{"formula": "LaYAg2", "sg": "Pmc21", "xc": "ML-r2SCAN meta-GGA", "highest plasma frequency ω_p in any direction [eV]": 2.78}
{"formula": "CaIrGe", "sg": "Pnma", "xc": "ML-r2SCAN meta-GGA", "highest plasma frequency ω_p in any direction [eV]": 4.57}
{"formula": "intermetallic ScPdGa11", "sg": "C2/m", "xc": "ML-r2SCAN meta-GGA", "highest plasma frequency ω_p in any direction [eV]": 6.15}
{"formula": "plutonium scandium tin telluride (Pu2Sc3SnTe4)", "sg": "P-3m1", "xc": "ML-r2SCAN+rVV10", "highest plasma frequency ω_p in any direction [eV]": 1.82}
{"formula": "Ca14Zn3Ni7Sb2P14", "sg": "P-4m2", "xc": "ML-r2SCAN+rVV10", "highest plasma frequency ω_p in any direction [eV]": 3.06}
{"formula": "cadmium cobalt platinum arsenide (CdCo3Pt3As4)", "sg": "P-6m2", "xc": "ML-r2SCAN meta-GGA", "highest plasma frequency ω_p in any direction [eV]": 2.82}
{"formula": "Hf2Co9Cu", "sg": "Amm2", "xc": "ML-r2SCAN meta-GGA", "highest plasma frequency ω_p in any direction [eV]": 3.54}
{"formula": "Bi2NF", "sg": "R3m", "xc": "ML-r2SCAN meta-GGA", "highest plasma frequency ω_p in any direction [eV]": 2.60}
{"formula": "AsSc4Mg", "sg": "P-42m", "xc": "ML-r2SCAN meta-GGA", "highest plasma frequency ω_p in any direction [eV]": 2.15}
{"formula": "intermetallic ScLa2Ga2", "sg": "I4/mmm", "xc": "ML-r2SCAN meta-GGA", "highest plasma frequency ω_p in any direction [eV]": 2.94}
{"formula": "Ba5YSe6", "sg": "C2/m", "xc": "ML-r2SCAN+rVV10", "highest plasma frequency ω_p in any direction [eV]": 2.54}
{"formula": "MgPd2Cu2", "sg": "C2/m", "xc": "ML-r2SCAN meta-GGA", "highest plasma frequency ω_p in any direction [eV]": 7.08}
{"formula": "intermetallic SrYAl8Ni2", "sg": "I-4m2", "xc": "ML-r2SCAN meta-GGA", "highest plasma frequency ω_p in any direction [eV]": 4.60}
{"formula": "intermetallic Hf2Pd3Au", "sg": "P4mm", "xc": "ML-r2SCAN meta-GGA", "highest plasma frequency ω_p in any direction [eV]": 4.59}
{"formula": "iron cobalt nickel nitride (Fe2Co2NiN)", "sg": "P312", "xc": "ML-r2SCAN meta-GGA", "highest plasma frequency ω_p in any direction [eV]": 3.20}
{"formula": "Zr6InZn", "sg": "I4/mmm", "xc": "ML-r2SCAN meta-GGA", "highest plasma frequency ω_p in any direction [eV]": 3.41}